Estimates for ideal, clean interfaces

At the ML-estimated r2SCAN+rVV10 level, Pm-3m TiRe(111)/Pm-3m TiRu(111) shows an ideal work of separation (W_sep) of 7.26 J m-2.
At the ML-estimated r2SCAN+rVV10 level, Fm-3m Yb(100)/Pm-3m SrTiO3(100) (remark: this method failed a lab check: work of separation) shows an ideal work of separation (W_sep) of 2.69 J m-2.
At the ML-estimated r2SCAN+rVV10 level, I41md TaP(001)/Pmc21 AlGaN2(100) [wurtzite (11-20)] (remark: this method failed a lab check: work of separation) shows an ideal work of separation (W_sep) of 3.43 J m-2.
At the ML-estimated r2SCAN+rVV10 level, P63/mmc Ti2InN(0001)/Im-3m Fe(111) shows an ideal work of separation (W_sep) of 4.55 J m-2.